Q: What does ML-RPBE give for the Ni3InSn4Sb (11-20) surface (No. 156)?
A: The DFT-RPBE adsorption energy E_ads of O is 0.7 eV.

Q: What does ML-RPBE give for the LaZn4Ga3 (103) surface (No. 123)?
A: The DFT-RPBE adsorption energy E_ads of H is 0.0 eV.

Q: What does ML-RPBE give for the Zr2Ti9VB12 (001) surface (No. 12)?
A: The E_ads of CO (RPBE) is -3.2 eV.

Q: What does an ML model of the study of adsorption in HSE06 (starting from r²SCAN's structures) give for the (11-22) surface of Gd5Ge3O (P63/mcm)?
A: The hybrid-DFT (HSE06) adsorption energy for *O is -2.7 eV.